# Neural-network predictions

ML-HSE06 + SOC predicts that the interface of Ge with Hg₀.₁₂₅Zn₀.₈₇₅S₀.₀₆₂₅Se₀.₉₃₇₅ (substrate: Si₀.₃₁₂₅Ge₀.₆₈₇₅(001)) (remark: this method failed a lab check) has a band offset VBM(first layer) − VBM(second layer) of 1.27 eV.

ML-HSE06 + SOC gives the interface of CdS₀.₃₇₅Se₀.₅₆₂₅Te₀.₀₆₂₅ with Cd₀.₆₂₅Mg₀.₃₇₅Se₀.₉₃₇₅Te₀.₀₆₂₅ (substrate: InP(001)) (remark: this method failed a lab check) a band offset VBM(first layer) − VBM(second layer) of 0.08 eV.

ML-HSE06 + SOC predicts that the interface of InGaAs (In fraction 0.5) with AlAsSb (Sb fraction 0.5) (substrate: InP(001)) (remark: this method failed a lab check) has a band offset VBM(first layer) − VBM(second layer) of 0.05 eV.

ML-HSE06 + SOC predicts that the interface of AlAsP (P fraction 0.3125) with Hg₀.₀₆₂₅Zn₀.₉₃₇₅S₀.₅₆₂₅Te₀.₄₃₇₅ (substrate: GaAs(001)) (remark: this method failed a lab check) has a band offset VBM(first layer) − VBM(second layer) of -0.19 eV.

ML-HSE06 + SOC gives the interface of In₀.₀₆₂₅Al₀.₉₃₇₅As₀.₇₅Sb₀.₂₅ with InP (substrate: InAs(001)) (remark: this method failed a lab check) a band offset VBM(first layer) − VBM(second layer) of 0.26 eV.

ML-HSE06 + SOC predicts that the interface of SiGe (Ge fraction 0.9375) with SiGe (Ge fraction 0.8125) (substrate: Si(110)) (remark: this method failed a lab check) has a band offset VBM(first layer) − VBM(second layer) of 0.15 eV.

ML-HSE06 + SOC predicts that the interface of GaAsSb (Sb fraction 0.9375) with InP (substrate: InAs(001)) (remark: this method failed a lab check) has a band offset VBM(first layer) − VBM(second layer) of 0.82 eV.

ML-HSE06 + SOC predicts that the interface of InGaAs (In fraction 0.125) with InGaAs (In fraction 0.5) (substrate: AlAs(110)) (remark: this method failed a lab check) has a band offset VBM(first layer) − VBM(second layer) of -0.16 eV.

ML-HSE06 + SOC gives the interface of In₀.₅Al₀.₂₅Ga₀.₂₅As with AlAsSb (Sb fraction 0.75) (substrate: GaSb(001)) (remark: this method failed a lab check) a band offset VBM(first layer) − VBM(second layer) of -0.06 eV.

ML-HSE06 + SOC predicts that the interface of In₀.₈₇₅Al₀.₁₂₅As₀.₂₅P₀.₇₅ with In₀.₆₂₅Al₀.₁₂₅Ga₀.₂₅As (substrate: CdTe(110)) (remark: this method failed a lab check) has a band offset VBM(first layer) − VBM(second layer) of -0.21 eV.

ML-HSE06 + SOC gives the interface of HgCdTe (Hg fraction 0.3125) with ZnCdTe (Zn fraction 0.4375) (substrate: MgTe(001)) (remark: this method failed a lab check) a band offset VBM(first layer) − VBM(second layer) of 0.16 eV.

ML-HSE06 + SOC predicts that the interface of InAlAs (In fraction 0.5) with InGaP (In fraction 0.8125) (substrate: In₀.₁₈₇₅Al₀.₈₁₂₅P(001)) (remark: this method failed a lab check) has a band offset VBM(first layer) − VBM(second layer) of 0.27 eV.

ML-HSE06 + SOC predicts that the interface of InAlAs (In fraction 0.5) with In₀.₁₂₅Al₀.₃₇₅Ga₀.₅As (substrate: In₀.₁₂₅Al₀.₈₇₅As(001)) (remark: this method failed a lab check) has a band offset VBM(first layer) − VBM(second layer) of 0.01 eV.

ML-HSE06 + SOC gives the interface of AlN with In₀.₁₂₅Al₀.₅Ga₀.₃₇₅N (substrate: AlN(10−10)) (remark: this method failed a lab check) a band offset VBM(first layer) − VBM(second layer) of -0.71 eV.

ML-HSE06 + SOC predicts that the interface of AlGaAs (Al fraction 0.75) with In₀.₅Al₀.₅As₀.₃₁₂₅P₀.₆₈₇₅ (substrate: AlAs(001)) (remark: this method failed a lab check) has a band offset VBM(first layer) − VBM(second layer) of 0.12 eV.

ML-HSE06 + SOC predicts that In0.125Al0.0625Ga0.8125As/Zn0.9375Cd0.0625Se on GaAs(001) (remark: this method failed a lab check) has a band offset VBM(first layer) − VBM(second layer) of 0.91 eV.

ML-HSE06 + SOC predicts that In0.375Ga0.625P/InP on GaAs(110) (remark: this method failed a lab check) has a band offset VBM(first layer) − VBM(second layer) of -0.23 eV.

ML-HSE06 + SOC gives the interface of In₀.₁₂₅Al₀.₈₇₅As₀.₅P₀.₅ with AlAsP (P fraction 0.875) (substrate: GaAs(110)) (remark: this method failed a lab check) a band offset VBM(first layer) − VBM(second layer) of 0.18 eV.

ML-HSE06 + SOC gives the interface of InGaP (In fraction 0.75) with In₀.₈₁₂₅Al₀.₁₈₇₅As₀.₁₂₅P₀.₈₇₅ (substrate: GaSb(001)) (remark: this method failed a lab check) a band offset VBM(first layer) − VBM(second layer) of 0.09 eV.

ML-HSE06 + SOC predicts that the interface of InGaP (In fraction 0.5) with InAlP (In fraction 0.75) (substrate: GaAs(001)) (remark: this method failed a lab check) has a band offset VBM(first layer) − VBM(second layer) of 0.03 eV.

ML-HSE06 + SOC predicts that Si0.9375Ge0.0625/Zn0.75Mg0.25S0.1875Se0.8125 on In0.555Ga0.445As(110) (remark: this method failed a lab check) has a band offset VBM(first layer) − VBM(second layer) of 1.24 eV.

ML-HSE06 + SOC gives the interface of SiGe (Ge fraction 0.8125) with SiGe (Ge fraction 0.96875) (substrate: GaAs(001)) (remark: this method failed a lab check) a band offset VBM(first layer) − VBM(second layer) of -0.13 eV.

ML-HSE06 + SOC gives the interface of In₀.₅Al₀.₂₅Ga₀.₂₅As with In₀.₆₈₇₅Ga₀.₃₁₂₅P₀.₈₇₅Sb₀.₁₂₅ (substrate: InP(001)) (remark: this method failed a lab check) a band offset VBM(first layer) − VBM(second layer) of -0.01 eV.

ML-HSE06 + SOC predicts that the interface of InGaAs (In fraction 0.125) with Zn₀.₄₃₇₅Cd₀.₅₆₂₅Se₀.₁₈₇₅Te₀.₈₁₂₅ (substrate: GaAs(110)) (remark: this method failed a lab check) has a band offset VBM(first layer) − VBM(second layer) of -0.31 eV.